| Formula | Space group | System | Functional | κ<sub>L</sub> at 100 nm grain size [W/mK] |
|---|---|---|---|---|
| Cu<sub>6</sub>Y<sub>2</sub>Sr<sub>2</sub>Ba<sub>2</sub>O<sub>13</sub> | P-1, triclinic | at 300 K | ML-r2SCAN meta-GGA | 2.37 |
| CuRbO | Cmcm, orthorhombic | at 300 K | ML-r²SCAN+rVV10 | 1.68 |
| Be<sub>2</sub>Ge<sub>2</sub>As<sub>3</sub>N | C2, monoclinic | at 300 K | ML-r2SCAN meta-GGA | 11.8 |
| ScTa<sub>3</sub>P<sub>6</sub>O<sub>24</sub> | R3, rhombohedral | at 300 K | ML-r2SCAN meta-GGA | 1.10 |
| RbH<sub>2</sub>BiO<sub>3</sub> | Pmmn, orthorhombic | at 300 K | ML-r2SCAN meta-GGA | 1.29 |
| Mn<sub>2</sub>MgO<sub>2</sub>F<sub>6</sub> | P1, triclinic | at 300 K | ML-r²SCAN+U | 3.65 |
| CaZn<sub>2</sub>As<sub>2</sub>O<sub>8</sub> | Pmmn, orthorhombic | at 300 K | ML-r2SCAN meta-GGA | 1.66 |
| Bi<sub>2</sub>Rb<sub>3</sub>KSe<sub>4</sub>O<sub>17</sub> | P2<sub>1</sub>, monoclinic | at 300 K | ML-r2SCAN meta-GGA | 0.54 |
| BiYO<sub>2</sub>Se | P2<sub>1</sub>/m, monoclinic | at 300 K | ML-r2SCAN meta-GGA | 2.70 |
| Sr<sub>2</sub>F<sub>3</sub>I | P-3m1, trigonal | at 300 K | ML-r2SCAN meta-GGA | 1.81 |
| K<sub>3</sub>SeIBr<sub>10</sub> | Pmma, orthorhombic | at 300 K | ML-r²SCAN+rVV10 | 0.349 |
| La(CrO₄)(OH) | No. 14 | at 300 K | ML-r2SCAN meta-GGA | 1.37 |